Neural-network predictions for known or invented materials:

According to ML-r2SCAN meta-GGA, Ti4GeC3 (P63/mmc) has a plasma energy of 3.92 eV.
According to ML-r2SCAN meta-GGA, Cd2Ir2Si2C (C2/m) has a plasma energy of 4.23 eV.
According to ML-r2SCAN meta-GGA, TiCr2Al3 (Cmmm) has a plasma energy of 2.82 eV.
At the ML-r2SCAN meta-GGA level, Ca2Y2Ag6Au3 (C2/m) shows a plasma energy of 4.01 eV.
According to ML-r2SCAN+U, VWO2 (R-3m) has a plasma energy of 5.72 eV.
At the ML-r2SCAN meta-GGA level, Sc2Pd9Au (P4/mmm) shows a plasma energy of 3.90 eV.
At the ML-r2SCAN meta-GGA level, MnCoSn3As6 (C2/m) shows a plasma energy of 2.75 eV.
At the ML-r2SCAN meta-GGA level, Mg3Be3Ag2Pt24 (P4/mmm) shows a plasma energy of 5.16 eV.
At the ML-r2SCAN meta-GGA level, Y2ScRhP2Sn3 (P-3m1) shows a plasma energy of 3.52 eV.
According to ML-r2SCAN meta-GGA, La2Cu4InSn3 (P-4m2) has a plasma energy of 4.48 eV.
At the ML-r2SCAN meta-GGA level, Ba3SrY2Pd2 (P31m) shows a plasma energy of 1.76 eV.
According to ML-r2SCAN meta-GGA, CrPd4Au3 (R3m) has a plasma energy of 4.15 eV.
According to ML-r2SCAN meta-GGA, NbRhIrCu (F-43m) has a plasma energy of 2.54 eV.
At the ML-r2SCAN meta-GGA level, Nb2Mo3Co (R-3m) shows a plasma energy of 3.63 eV.
At the ML-r2SCAN meta-GGA level, In2SbTe9Rh6 (C2/m) shows a plasma energy of 1.92 eV.
At the ML-r2SCAN meta-GGA level, Mg4Ga8Pt5Rh6 (R3m) shows a plasma energy of 4.01 eV.
According to ML-r2SCAN meta-GGA, Y2CrCo3 (R-3m) has a plasma energy of 2.84 eV.
According to ML-r2SCAN meta-GGA, Au2Ga (Cmc21) has a plasma energy of 5.12 eV.
According to ML-r2SCAN meta-GGA, Hf2Nb3Zn6Ga (P4/mmm) has a plasma energy of 3.54 eV.
At the ML-r2SCAN+rVV10 level, YC12 (P6/mmm) shows a plasma energy of 5.42 eV.
At the ML-r2SCAN meta-GGA level, HfTa2Mn8Al (P3m1) shows a plasma energy of 1.43 eV.
At the ML-r2SCAN+rVV10 level, silicon ditelluride (SiTe2) (P63mc) shows a plasma energy of 2.87 eV.
At the ML-r2SCAN meta-GGA level, Pd3BeSi4 (R-3m) shows a Drude plasma frequency calculated with r2SCAN of 5.41 eV.
According to ML-r2SCAN meta-GGA, Y2PdAu3Sn4 (Pbca) has a plasma energy of 3.65 eV.
According to ML-r2SCAN meta-GGA, W2AlB2 (Cmmm) has a plasma energy of 5.22 eV.
According to ML-r2SCAN meta-GGA, Ti5Mn2Ga5As2W7 (Pm) has a plasma energy of 2.05 eV.
According to ML-r2SCAN meta-GGA, Sr8MgZn2 (C2/m) has a plasma energy of 1.91 eV.
At the ML-r2SCAN meta-GGA level, Fe4Ni7Pd (P-1) shows a plasma energy of 5.60 eV.
At the ML-r2SCAN meta-GGA level, Ti6IrPt10Rh (C2) shows a plasma energy of 2.50 eV.
According to ML-r2SCAN meta-GGA, Ta4NbV3Co4 (P4/mmm) has a plasma energy of 3.32 eV.
According to ML-r2SCAN meta-GGA, Sc2Mo3C3 (I-43m) has a plasma energy of 2.19 eV.
At the ML-r2SCAN meta-GGA level, CaPdTi2 (P4/mmm) shows a plasma energy of 3.15 eV.